Machine-learning estimates for known or invented materials.

We ran ML-r²SCAN+rVV10 on the (110) facet of Sb<sub>7</sub>As<sub>8</sub>N [No. 225] and found that its work function is 4.49 eV.

When the (110) facet of Ba<sub>3</sub>Pt<sub>2</sub>In<sub>4</sub> [No. 12] is calculated with ML-r²SCAN, the work function is 2.54 eV.

When the (101) facet of NiSn<sub>4</sub>RhAu<sub>2</sub> [No. 59] is calculated with ML-r²SCAN, the work function is 4.52 eV.

When the (010) facet of Fe<sub>2</sub>Co<sub>5</sub>Al [No. 55] is calculated with ML-r²SCAN, the work function is 4.56 eV.

When the (101) surface of Mg5Rh4Al [C2/m] is calculated with ML-r²SCAN, the work function is 4.05 eV.

We ran ML-r²SCAN on the (11-23) facet of NbMo<sub>4</sub> [No. 166] and found that its work function is 3.97 eV.

When the (010) facet of In<sub>2</sub>CuFe [No. 26] is calculated with ML-PBEsol, the work function is 4.32 eV.

We ran ML-r²SCAN on the (100) surface of Zr6ScMnN [P2/c] and found that its work function is 3.26 eV.